Predictions of a model fitted to DFT for possibly hypothetical materials (not simulated directly):

amorphous silicon lanthanum zirconium oxide (Si0.45La0.34Zr0.21O1.83)
functional: ML-r2SCAN with HSE06's shift
remark: a learned potential made the glass; this method failed a lab check
index of refraction (n) for 633 nm light: 1.847

a-Si35.2B5.7O18.9N40.1
functional: ML-r2SCAN with HSE06's shift
remark: a learned potential made the glass; this method failed a lab check
index of refraction (n) for 633 nm light: 1.861

amorphous gallium zirconium germanium oxide (Ga0.51Zr0.31Ge0.18O1.745)
functional: ML-r2SCAN with HSE06's shift
remark: a learned potential made the glass; this method failed a lab check
index of refraction (n) for 633 nm light: 1.951

a-K45.4Al14.3O32.7N7.7
functional: ML-r2SCAN with HSE06's shift
remark: a learned potential made the glass; this method failed a lab check
index of refraction (n) for 633 nm light: 1.800

a-Ti25.2Si9Al1.8O49.9N14.1
functional: ML-r2SCAN with HSE06's shift
remark: a learned potential made the glass; this method failed a lab check
index of refraction (n) for 633 nm light: 2.291

amorphous silicon magnesium aluminum oxide (Si0.62Mg0.31Al0.07O1.655)
functional: ML-r2SCAN with HSE06's shift
remark: a learned potential made the glass; this method failed a lab check
index of refraction (n) for 633 nm light: 1.548

a-Li-Ga-Mg-O (cation ratio Li:Ga:Mg = 78:13:9)
functional: ML-r2SCAN with HSE06's shift
remark: a learned potential made the glass; this method failed a lab check
index of refraction (n) for 633 nm light: 1.703

amorphous indium zinc tin tungsten oxide (In0.48Zn0.34Sn0.1W0.08O1.5)
functional: ML-r2SCAN with HSE06's shift
remark: a learned potential made the glass; this method failed a lab check
index of refraction (n) for 633 nm light: 2.109

amorphous Al61W26Sr13 oxide
functional: ML-r2SCAN with HSE06's shift
remark: a learned potential made the glass; this method failed a lab check
index of refraction (n) for 633 nm light: 1.765

amorphous Sb77La12B11 oxide
functional: ML-r2SCAN with HSE06's shift
remark: a learned potential made the glass; this method failed a lab check
index of refraction (n) for 633 nm light: 2.002

amorphous zirconium tantalum hafnium oxide (Zr0.6Ta0.34Hf0.06O2.17)
functional: ML-r2SCAN with HSE06's shift
remark: a learned potential made the glass; this method failed a lab check
index of refraction (n) for 633 nm light: 2.175

amorphous Sn54Mg25Zr16Zn5 oxide
functional: ML-r2SCAN with HSE06's shift
remark: a learned potential made the glass; this method failed a lab check
index of refraction (n) for 633 nm light: 2.003

a-(Hf0.56Si0.24Zr0.2)O2
functional: ML-r2SCAN with HSE06's shift
remark: a learned potential made the glass; this method failed a lab check
index of refraction (n) for 633 nm light: 1.969

amorphous tungsten tellurium silicon oxide (W0.63Te0.26Si0.11O2.63)
functional: ML-r2SCAN with HSE06's shift
remark: a learned potential made the glass; this method failed a lab check
index of refraction (n) for 633 nm light: 1.946

amorphous Al42Ti39Hf19 oxide
functional: ML-r2SCAN with HSE06's shift
remark: a learned potential made the glass; this method failed a lab check
index of refraction (n) for 633 nm light: 2.067

a-Hf30.8Al5.9O49.4N13.9
functional: ML-r2SCAN with HSE06's shift
remark: a learned potential made the glass; this method failed a lab check
index of refraction (n) for 633 nm light: 2.213